Estimates for ideal, clean interfaces

Task: estimate the ML-r2SCAN+rVV10 result for a film of L12 TmIn3(110) on tetragonal VNi3(112).
Answer: work of separation 2.96 J/m²

Q: What does ML-r2SCAN+rVV10 give for Pm-3m Ti3AlN(110) on P63/mmc Tb(10-10)?
A: The work of separation is 3.08 J/m².

Q: What does ML-r2SCAN+rVV10 give for Fm-3m NbN(100) on P-3m1 SnS2(0001) (remark: this method failed a lab check: work of separation)?
A: The work of separation is 1.25 J/m².

Task: estimate the ML-r2SCAN+rVV10 result for a film of face-centered cubic Au(100) on CsCl-type VTc(110).
Answer: work of separation 3.92 J/m²

Task: estimate the ML-r2SCAN+rVV10 result for Ti(0001) on LiCl(110) (rock salt structure) (remark: this method failed a lab check: a work of adhesion's change between two substrates).
Answer: work of separation 0.95 J/m²

Q: What does ML-r2SCAN+rVV10 give for a film of hexagonal C(0001) on orthorhombic InGaN2(010) [wurtzite (10-10)] (remark: this method failed a lab check: work of separation)?
A: The work of separation is 0.47 J/m².

Task: estimate the ML-r2SCAN+rVV10 result for a film of tetragonal CrO2(100) on cubic ErSb(100).
Answer: work of separation 2.23 J/m²

Q: What does ML-r2SCAN+rVV10 give for a film of A15 Nb3Te(110) on cubic LiBr(100) (remark: this method failed a lab check: work of separation)?
A: The work of separation is 0.69 J/m².

Q: What does ML-r2SCAN+rVV10 give for the Ni(001)/Y2Si2O7(111) interface (remark: this method failed a lab check: a work of adhesion's change between two substrates)?
A: The work of separation is 1.22 J/m².

Q: What does ML-r2SCAN+rVV10 give for a film of tetragonal Sn(100) on cubic SrTiO3(100) (remark: this method failed a lab check: work of separation)?
A: The work of separation is 0.64 J/m².

Q: What does ML-r2SCAN+rVV10 give for a film of L12 TmIn3(111) on cubic BaS(100) (remark: this method failed a lab check: work of separation)?
A: The work of separation is 0.64 J/m².

Task: estimate the ML-r2SCAN+rVV10 result for a film of tetragonal MoO2(001) on trigonal Ti3O(10-10).
Answer: work of separation 4.53 J/m²

Q: What does ML-r2SCAN+rVV10 give for a film of tetragonal TiAl3(101) on face-centered cubic Pt(111)?
A: The work of separation is 5.1 J/m².

Q: What does ML-r2SCAN+rVV10 give for P4/mmm MnIr(112) on Pm-3m YAg(100)?
A: The work of separation is 3.64 J/m².

Q: What does ML-r2SCAN+rVV10 give for a film of B32 LiGa(111) on zircon-type CaCrO4(100) (remark: this method failed a lab check: work of separation)?
A: The work of separation is 1.31 J/m².

Q: What does ML-r2SCAN+rVV10 give for the Cu(111)/BaO-terminated BaTiO3(001) interface (remark: this method failed a lab check: a work of adhesion's change between two substrates)?
A: The work of separation is 0.71 J/m².

Q: What does ML-r2SCAN+rVV10 give for a film of L12 ScRh3(100) on trigonal Tm2O2S(0001) (remark: this method failed a lab check: work of separation)?
A: The work of separation is 2.21 J/m².

Task: estimate the ML-r2SCAN+rVV10 result for a film of cubic GaAs(111)B on trigonal MgO2H2(0001).
Answer: work of separation 0.52 J/m²

Task: estimate the ML-r2SCAN+rVV10 result for P-4m2 Si3Ge(110) [diamond structure (100)] on Pca21 Bi2MoO6(110).
Answer: work of separation 1.25 J/m²

Q: What does ML-r2SCAN+rVV10 give for a film of chalcopyrite CuBS2(101) on bixbyite Dy2O3(110)?
A: The work of separation is 1.27 J/m².

Q: What does ML-r2SCAN+rVV10 give for a film of tetragonal SnF4(001) on B1 LiF(100)?
A: The work of separation is 0.11 J/m².

Task: estimate the ML-r2SCAN+rVV10 result for a film of tetragonal Ba3In2O6(001) on cubic SrO(100).
Answer: work of separation 0.5 J/m²

Task: estimate the ML-r2SCAN+rVV10 result for a film of cubic LaRh2(111) on rhombohedral LaAlO3(10-11) (remark: this method failed a lab check: work of separation).
Answer: work of separation 1.87 J/m²

Task: estimate the ML-r2SCAN+rVV10 result for a film of orthorhombic ZrSi(111) on tetragonal Ta2Se(001).
Answer: work of separation 0.76 J/m²